Estimates for ideal, clean interfaces

{"formula": "P6₃/mmc NiSb(101̄1)/R3̄m PdCoO₂(011̄2) junction", "xc": "ML-r²SCAN+rVV10", "interface separation energy [J/m²]": 1.95}
{"formula": "C2/m TaSb₂(101̄)/R3̄m Sb(0001) junction", "xc": "ML-r²SCAN+rVV10", "interface separation energy [J/m²]": 0.49}
{"formula": "I4/mcm Ni₂B(101)/Pmn2₁ Ag₃PS₄(010) junction", "xc": "ML-r²SCAN+rVV10", "remark": "this method failed a lab check: work of separation", "interface separation energy [J/m²]": 1.71}
{"formula": "Cmcm CaAg(001) on P213 CoSi(100)", "xc": "ML-r²SCAN+rVV10", "interface separation energy [J/m²]": 2.17}